Surrogate-model predictions

Calculations on P63/mcm Zr5Si3(10-10) on P63/mmc Zr(0001) with ML-predicted r2SCAN+rVV10 yield an ideal work of separation of 3.7 J m-2.
With ML-predicted r2SCAN+rVV10, we obtain for the orthorhombic ZrSi(010)/cubic TbMg(100) interface an ideal work of separation of 2.7 J m-2.
With ML-predicted r2SCAN+rVV10, we obtain for the cubic V3Ge(111)/orthorhombic Ca3SiO(110) interface (remark: this method failed a lab check: work of separation) an ideal work of separation of 1.8 J m-2.
Calculations on Fm-3m PtIn2(110) on P-62m Pd2Ge(11-21) with ML-predicted r2SCAN+rVV10 yield an ideal work of separation of 2.1 J m-2.
Calculations on the rhombohedral NaScO2(10-14)/cubic ZnS(110) interface with ML-predicted r2SCAN+rVV10 yield an ideal work of separation of 0.5 J m-2.
Calculations on a film of Zr(0001) on Ti-terminated 211 MAX-type Ti2AlN(0001) with ML-predicted r2SCAN+rVV10 (remark: this method has passed no lab check, and failed one on pairs that react) yield an ideal work of separation of 4.1 J m-2.
With ML-predicted r2SCAN+rVV10, we obtain for the cubic TaN(100)/cubic CoAl(100) interface an ideal work of separation of 4.2 J m-2.
Calculations on the cubic Cs2PtCl6(100)/tetragonal AgInSe2(110) interface with ML-predicted r2SCAN+rVV10 yield an ideal work of separation of 0.2 J m-2.
With ML-predicted r2SCAN+rVV10, we obtain for a film of Re(0001) on rutile-type ZnF2(100) (remark: this method has passed no lab check, and failed one on pairs that react) an ideal work of separation of 0.8 J m-2.
With ML-predicted r2SCAN+rVV10, we obtain for a film of Ce(001) on TaN-terminated TaN(10−11) (tungsten carbide type) (remark: this method has passed no lab check, and failed one on pairs that react) an ideal work of separation of 3.4 J m-2.
With ML-predicted r2SCAN+rVV10, we obtain for a film of Zr(0001) on C40-type NbSi2(11−21) (remark: this method has passed no lab check, and failed one on pairs that react) an ideal work of separation of 4.2 J m-2.
Calculations on the cubic PdSb2(110)/cubic YNiSb(110) interface with ML-predicted r2SCAN+rVV10 (remark: this method failed a lab check: work of separation) yield an ideal work of separation of 2 J m-2.
Calculations on the monoclinic ScTaO4(010)/rhombohedral LaAlO3(0001) interface with ML-predicted r2SCAN+rVV10 yield an ideal work of separation of 1.7 J m-2.
With ML-predicted r2SCAN+rVV10, we obtain for P213 RuGe(100) on I4/mmm Ca4Bi2O(001) an ideal work of separation of 1.9 J m-2.
With ML-predicted r2SCAN+rVV10, we obtain for the orthorhombic RuAl2(111)/cubic CdO(100) interface an ideal work of separation of 2.3 J m-2.
With ML-predicted r2SCAN+rVV10, we obtain for the cubic Rb2S(111)/trigonal SrMg2Bi2(10-11) interface an ideal work of separation of 0.4 J m-2.